Machine-learning estimates, not calculations

{"formula": "Bi(0001) on a Si(111) substrate", "xc": "ML-r2SCAN+rVV10", "remark": "this method failed a lab check: work of separation", "work of separation [J/m²]": 1.13}
{"formula": "Ni3N(0001) on a KLuS2(0001) substrate", "xc": "ML-r2SCAN+rVV10", "remark": "this method failed a lab check: work of separation", "work of separation [J/m²]": 0.64}
{"formula": "SrTiO3(110) on a Ba4Sb2O(101) substrate", "xc": "ML-r2SCAN+rVV10", "work of separation [J/m²]": 0.77}
{"formula": "Pb(001)–wurtzite-type GaN(11−20) interface", "xc": "ML-r2SCAN+rVV10", "remark": "this method failed its lab check", "work of separation [J/m²]": 0.78}
{"formula": "P21/m ZrTe3(001) on Pm-3m LaPb3(110)", "xc": "ML-r2SCAN+rVV10", "work of separation [J/m²]": 0.91}
{"formula": "hexagonal ZnS(10-10) on a Li3P(0001) substrate", "xc": "ML-r2SCAN+rVV10", "work of separation [J/m²]": 0.78}
{"formula": "hexagonal CdS(11-20) on a RbBr(100) substrate", "xc": "ML-r2SCAN+rVV10", "work of separation [J/m²]": 0.38}
{"formula": "P4/mbm Hf3Si2(110) on P63/mmc MnSb(10-10)", "xc": "ML-r2SCAN+rVV10", "work of separation [J/m²]": 2.86}
{"formula": "TaSi2(10-10) on a NiSb2(010) substrate", "xc": "ML-r2SCAN+rVV10", "work of separation [J/m²]": 1.97}
{"formula": "ZrSi(001) on a ScAl3(111) substrate", "xc": "ML-r2SCAN+rVV10", "work of separation [J/m²]": 2.55}
{"formula": "Cmcm VB(010) on P63/mmc MgMoN2(10-12)", "xc": "ML-r2SCAN+rVV10", "remark": "this method failed a lab check: work of separation", "work of separation [J/m²]": 5.09}
{"formula": "α-W(110) on a Sr3V2O8(01-12) substrate", "xc": "ML-r2SCAN+rVV10", "remark": "this method failed a lab check: work of separation", "work of separation [J/m²]": 1.15}